These calculated values have been blurred a little, so none is exact.

This section concerns arsenic substituted for germanium or silicon at the interface of Si<sub>0.75</sub>Ge<sub>0.25</sub> grown on Si(001) (1.69×10¹⁴/cm²) (remark: the alloy is an ordered stand-in), whose E<sub>seg</sub> (from bulk Si) in approximate HSE is 0.0 eV.
System: the Se-on-As or Se-on-P substitutional defect at the interface of In<sub>0.5</sub>Ga<sub>0.5</sub>P on (001) GaAs (1.56×10¹⁴/cm²); functional: approximate r²SCAN; dopant energy at the interface relative to that in bulk In<sub>0.5</sub>Ga<sub>0.5</sub>P: about 0.03 eV.
Note that the approximate r²SCAN dopant energy at the interface relative to that in bulk GaAs for interstitial O at the GaAs/Ge(001) interface (0.78×10¹⁴/cm²) (remark: a nearly equal site gives another shift) is about -0.60 eV.
The table lists the approximate r²SCAN dopant energy at the interface relative to that in bulk Al<sub>0.25</sub>Ga<sub>0.75</sub>N for As replacing N at the interface between Al<sub>0.25</sub>Ga<sub>0.75</sub>N and the GaN(0001) substrate (2.85×10¹⁴/cm²) as about -0.45 eV.
Density functional theory with approximate r²SCAN puts the dopant energy at the interface relative to that in bulk In<sub>0.5</sub>Al<sub>0.5</sub>As for H as an interstitial at the interface of In0.5Al0.5As on In0.5Ga0.5As(001) (1.44×10¹⁴ per cm²) at about -0.20 eV.
For Ge substituting for Al, Ga or In at the In<sub>0.5</sub>Al<sub>0.5</sub>P/In<sub>0.5</sub>Ga<sub>0.5</sub>P(001) interface (0.78×10¹⁴/cm²), the dopant energy at the interface relative to that in bulk In<sub>0.5</sub>Al<sub>0.5</sub>P expected from approximate r²SCAN is -0.02 eV.
Turning to an interfacial Sb_Ge or Sb_Si defect in the Ge/Si(001) heterostructure (0.84×10¹⁴/cm²), the approximate r²SCAN E<sub>seg</sub> (from bulk Ge) amounts to about -0.13 eV.
System: Al in place of Ge or Si at the interface of Ge on Si(110) (1.59×10¹⁴ per cm²); functional: approximate r²SCAN; E<sub>seg</sub> (from bulk Si): about -0.69 eV.
The approximate HSE number for the E<sub>seg</sub> (from bulk Si) of interstitial Na at the Si<sub>0.5</sub>Ge<sub>0.5</sub>/Si(001) interface (1.69×10¹⁴/cm²) (remark: the alloy is an ordered stand-in) is -0.17 eV.
Method: approximate r²SCAN; property: dopant energy at the interface relative to that in bulk AlAs; structure: interstitial F at the AlAs/GaAs(001) interface (1.56×10¹⁴/cm²); value: -0.12 eV.
Evaluating the E<sub>seg</sub> (from bulk Si) for Sb in place of Ge or Si at the interface of Si0.75Ge0.25 on Si(001) (1.69×10¹⁴ per cm²) (remark: the alloy is an ordered stand-in) with approximate r²SCAN gives -0.01 eV.
We report the approximate HSE dopant energy at the interface relative to that in bulk Si<sub>0.75</sub>Ge<sub>0.25</sub> for S in place of Ge or Si at the interface of Si on Si0.75Ge0.25(001) (1.66×10¹⁴ per cm²) (remark: the alloy is an ordered stand-in) as -0.01 eV.
With approximate r²SCAN, the dopant energy at the interface relative to that in bulk GaAs for interstitial Cu at the In<sub>0.5</sub>Ga<sub>0.5</sub>P/GaAs(001) interface (1.56×10¹⁴/cm²) is about -0.2 eV.
When interstitial Cl at the Si<sub>0.75</sub>Ge<sub>0.25</sub>/Si(110) interface (1.19×10¹⁴/cm²) (remark: the alloy is an ordered stand-in) is treated with approximate HSE, the E<sub>seg</sub> (from bulk Si) is -0.06 eV.
